Machine-learning estimates, not calculations

According to ML-estimated HSE06, a vacancy on the Hf site next to a Fe interstitial in monoclinic HfO2 (remark: shallow levels aren't counted) has a -2/-3 ionization level above the VBM of 3.88 eV.